Estimates, from a fitted model

# ML-estimated longitudinal sound velocity [km/s]; ML-estimated mean atomic volume [Å³ per atom]; ML-estimated bulk modulus [gigapascals]; ML-estimated highest phonon frequency [wavenumbers]
lutetium nickel cobalt antimonide (LuNi0.9Co0.1Sb): 4.46 20.0 106 210
Er0.6Dy0.4: 3.03 30.9 43.0 129
Al-V compound AlV2: 7.2 14.24 145 365
TiFeSb: 5.2 17.56 114 277